Approximate values from a learned model (not calculations)

Lu6BeI12 (R-3), (10-14) face by ML-r2SCAN+rVV10 => E_vac − E_VBM 4.04 eV
Ba5(LaO3)3Cl (C222_1), (001) face by ML-r2SCAN meta-GGA => E_vac − E_VBM 3.88 eV
AlRhO3 (Cmcm), (130) face by ML-r2SCAN meta-GGA => E_vac − E_VBM 4.70 eV
Ba4PdTi2O10 (Cmce), (120) surface by ML-r2SCAN meta-GGA => E_vac − E_VBM 4.64 eV
Ba2GeO4 (R-3), (11-26) surface by ML-r2SCAN meta-GGA => E_vac − E_VBM 4.68 eV
KHoP4O12 (P-6m2), (10-10) face by ML-r2SCAN meta-GGA (remark: 4f levels left out) => E_vac − E_VBM 7.33 eV
TlAc3O6 (Cmc2_1), (110) face by ML-r2SCAN meta-GGA => E_vac − E_VBM 4.75 eV
K2Si2S5 (C2/c), (11-1) face by ML-r2SCAN+rVV10 => E_vac − E_VBM 5.32 eV
Sr3La3Co3Si3N10 (P-6), (30-32) face by ML-r2SCAN meta-GGA => E_vac − E_VBM 2.72 eV
Rb4Zr5O12 (P63/mmc), (10-10) surface by ML-r2SCAN+rVV10 => E_vac − E_VBM 4.60 eV
CoCrO4 (F-43m), (110) face by ML-r2SCAN meta-GGA => E_vac − E_VBM 7.27 eV
Zn3WO6 (C2), (110) face by ML-r2SCAN+rVV10 => E_vac − E_VBM 6.93 eV
K2Sn2S3 (I2_13), (111) face by ML-r2SCAN+rVV10 => E_vac − E_VBM 3.90 eV
alpha-NbO(PO4), (102) face by ML-r2SCAN meta-GGA => E_vac − E_VBM 8.63 eV
Zn3BeTe4 (I-42m), (102) face by ML-r2SCAN meta-GGA => E_vac − E_VBM 5.46 eV
VPO5 (C2/m), (20-1) face by ML-r2SCAN meta-GGA => E_vac − E_VBM 8.67 eV
ScAsO3 (Pnma), (001) face by ML-r2SCAN meta-GGA => E_vac − E_VBM 5.91 eV
Ca2GeO4 (P2_1/c), (10-1) face by ML-r2SCAN meta-GGA => E_vac − E_VBM 6.20 eV
Mo2S3O3 (P2_1/c), (110) face by ML-r2SCAN meta-GGA => E_vac − E_VBM 5.58 eV
Cs2BaSiO4 (Cmce), (311) surface by ML-r2SCAN meta-GGA => E_vac − E_VBM 3.16 eV
SrSiN2 (P1), (-111) surface by ML-DFT-LDA => E_vac − E_VBM 3.64 eV
B2RhO5 (P2_1/c), (010) face by ML-r2SCAN meta-GGA => E_vac − E_VBM 7.04 eV
Y4Ge3O12 (I-43d), (110) face by ML-r2SCAN+rVV10 => E_vac − E_VBM 6.05 eV
CaAl2O(BO3)2 (R32), (0001) face by ML-r2SCAN meta-GGA => E_vac − E_VBM 4.81 eV
Si3Ga4Se9 (C2), (31-1) face by ML-r2SCAN+rVV10 => E_vac − E_VBM 5.75 eV
ordered Sn0.5Si0.5S2 (I-4), (120) face by ML-r2SCAN+rVV10 => E_vac − E_VBM 6.28 eV
Ce7Cr8AuSe2S21 (Pmm2), (001) face by ML-r2SCAN+rVV10 => E_vac − E_VBM 5.04 eV
Cs10Hf6Zr4O25 (P63/mmc), (10-12) surface by ML-r2SCAN meta-GGA => E_vac − E_VBM 3.47 eV
phase II CsNO3, (10-10) face by ML-r2SCAN meta-GGA => E_vac − E_VBM 5.55 eV
CdZrBr6 (P63), (10-10) surface by ML-r2SCAN+rVV10 => E_vac − E_VBM 7.32 eV
KPt2Se3 (P-3m1), (0001) face by ML-r2SCAN meta-GGA => E_vac − E_VBM 3.56 eV
Y2Sc4Te9 (P3_221), (21-30) face by ML-r2SCAN meta-GGA => E_vac − E_VBM 5.34 eV